Surrogate-model predictions

| formula | symmetry | system | theory | remark | result |
|---|---|---|---|---|---|
| polar orthorhombic HfO2 | - | W occupying one Hf site paired with Ta on the Hf sublattice at nearest-neighbour distance | ML-HSE06 | shallow levels aren't counted | transition level above valence band (0/-1) 4.73 eV |
| 4H-SiC | P63mc | Ti-on-C substitution and a single Ga atom replacing Si on neighbouring sites | ML-HSE06 | shallow levels aren't counted | distance of the 0/-1 level below the conduction band 1.34 eV |
| beta-Si3N4 | P63/m | single P atom replacing N adjacent to a single Ti atom replacing Si | estimated HSE06 | - | binding energy associated with P_N(+1) + Ti_Si(0) → P_N–Ti_Si(+1) 0.35 eV |
| orthorhombic Si2N2O | - | Mg-on-Si substitution adjacent to Mg occupying one Si site | ML-estimated HSE06 | - | binding energy with the Fermi level at mid-gap -1.96 eV |
| anatase TiO2 | - | complex of As in place of one O atom and Fe replacing a Ti atom | ML-HSE06 | shallow levels aren't counted | transition level above valence band (+1/-1) 2.65 eV |
| diamond cubic Si | Fd-3m | Ge on Si's site next to interstitial vanadium (V, which isn't a vacancy) | ML-predicted HSE06 | shallow levels aren't counted | charge-state transition level (+/0) referenced to the VBM 1.01 eV |
| fluorite CaF2 | - | extra, interstitial Li atom beside Zr at a Ca site | ML-predicted HSE06 | shallow levels aren't counted | position of the +3/+2 level above the VBM 6.14 eV |
| zinc-blende CdTe | F-43m | Cl-on-Te substitution with the Br-on-Te substitution as its nearest neighbour | ML-estimated HSE06 | - | binding energy of the neutral pair 0.1 eV |
| w-AlN | - | complex of Mg on the Al site and a N interstitial | ML-predicted HSE06 | shallow levels aren't counted | -2/-4 thermodynamic level (from VBM) 5.42 eV |
| beta-Ga2O3 | C2/m | single Cu interstitial paired with substitutional C on the O site at nearest-neighbour distance | estimated HSE06 | shallow levels aren't counted | depth of the +5/+3 level below the CBM 2.31 eV |
| GaSb-I | - | interstitial O atom in the first coordination shell of a single Ti atom replacing Ga | ML-estimated HSE06 | - | binding energy with the Fermi level at mid-gap 0.3 eV |
| Hf0.5Zr0.5O2 in hafnia's polar orthorhombic form, with Hf and Zr in alternate (001) planes | - | substitutional Fe on the Zr site and C occupying one Zr site on neighbouring sites | surrogate HSE06 | shallow levels aren't counted | distance of the +1/0 level below the conduction band 4.55 eV |
| α-Al2O3 | - | substitutional C on the O sublattice paired with a Li atom occupying an Al site | ML-predicted HSE06 | shallow levels aren't counted | transition level above valence band (0/-2) 4.1 eV |
| hexagonal La2O3 | P-3m1 | Si at a site normally held by La immediately neighbouring Nb occupying one La site | estimated HSE06 | - | binding energy (positive if they attract) (Nb_La(+2) + Si_La(+1) → Nb_La–Si_La(+3)) 0.45 eV |
| α-quartz SiO2 | - | complex of the Be interstitial and the O vacancy at nearest-neighbour separation | ML-predicted HSE06 | shallow levels aren't counted | charge transition level (+1/0) below the conduction band minimum 2.04 eV |
| diamond-cubic Ge | Fd-3m | interstitial Be next to a Cr_i interstitial | ML-predicted HSE06 | shallow levels aren't counted | location of ε(+1/0) above the valence band edge 0.62 eV |
| bulk hexagonal BN | - | Na on B's site next to Sn on B's site | ML-HSE06 | - | binding energy (positive if they attract) (Na_B(-2) + Sn_B(0) → Na_B–Sn_B(-2)) 1 eV |
| zircon (ZrSiO4) | - | vacancy of Si next to a vacancy of Si | surrogate HSE06 | shallow levels aren't counted | 0/-1 level relative to the VBM 2.32 eV |
| C | Fd-3m | complex of S on the C site and a F atom at an interstitial site | ML-estimated HSE06 | - | binding energy for all-neutral constituents 5.6 eV |
| monoclinic ZrO2 | P21/c | complex of C at an O site and Sn substituting for Zr | estimated HSE06 | shallow levels aren't counted | position of the +6/+4 level above the VBM 1.97 eV |
| HfSiO4 | I41/amd | diffusing Al interstitials in charge state -1, zircon-type | ML-r2SCAN | - | migration energy 1.01 eV |
| wurtzite GaN | - | chlorine replacing a nitrogen atom next to antimony at a gallium site | ML-HSE06 | - | fixed-charge binding energy for Cl_N(+2) + Sb_Ga(+2) → Cl_N–Sb_Ga(+4) -2.08 eV |
| fluorite CeO2 | - | substitutional Li on the Ce sublattice beside a Be atom occupying a Ce site | surrogate HSE06 | - | binding energy (attraction positive) for Be_Ce(0) + Li_Ce(+1) → Be_Ce–Li_Ce(+1) 1.37 eV |
| ZnTe | F-43m | C_i, q = 0, zinc-blende | ML-predicted HSE06 | - | hopping barrier for long-range diffusion 0.8 eV |
| zinc-blende ZnS | - | Na_Zn-Ta_Zn pair | ML-estimated HSE06 | - | fixed-charge binding energy (q = -1) 0.12 eV |
| crystalline InGaZnO4, with Ga and Zn ordered in rows | - | Sr atom occupying a Ga site paired with a K interstitial | ML-HSE06 | - | binding energy (positive if they attract) (Sr_Ga(0) + K_i(+1) → Sr_Ga–K_i(+1)) 0.25 eV |